Output of a DFT surrogate for materials that may not exist (not first-principles results).

Ag<sub>4</sub>Au<sub>3</sub> in I-43d, (110) facet by ML-RPBE → adsorption energy of C by RPBE 4.32 eV
non-crystalline Hf<sub>0.53</sub>Sr<sub>0.31</sub>Ta<sub>0.16</sub>O<sub>1.77</sub> by ML-r2SCAN+rVV10 (remark: a learned potential made the glass) → formation energy -3.54 eV/atom
Pa<sub>2</sub>AlC<sub>2</sub> in R3 by ML-r²SCAN → plasma frequency 2.32 eV
BaNi2P4 in Fddd by ML-HSE → predicted band gap 0.00 eV
Li3BaHoO4 in Pnma by ML-r²SCAN → shear modulus 55 GPa
SrAlGaH<sub>8</sub> in P-6 by ML-r²SCAN → mean electron effective mass 0.68 m_e
a-SiO<sub>2</sub>/a-HfO<sub>2</sub> heterostructure with a ternary oxide interlayer of 75 cation% Ti and 25 cation% Al by ML-r²SCAN (remark: a learned potential made the glass; this method failed a lab check; the HfO2 is largely crystalline) → threshold shift 0.006 V
InP/In0.5Ga0.5As0.8125P0.1875 on In0.6875Al0.3125P(110) by ML-HSE06 + SOC (remark: this method failed a lab check) → hole barrier from the first layer into the second -0.34 eV
2L-AcTe<sub>2</sub>Cl by ML-r2SCAN+rVV10 (remark: this method failed a lab check) → work of separation 0.323 J/m²
non-crystalline Se<sub>0.49</sub>Ge<sub>0.39</sub>Ga<sub>0.12</sub> by ML-r2SCAN+rVV10 (remark: a learned potential made the glass) → Young's modulus 35.5 GPa
Tl(0001) on LiF(110) (rock salt structure) by ML-r2SCAN+rVV10 with HSE06 band edges → electron barrier 5.68 eV
amorphous Sc0.9Si0.1O1.55 on monolayer MoS2 by ML-r2SCAN with hybrid band edges (remark: a learned potential made the glass; this method failed a lab check) → electron barrier 2.80 eV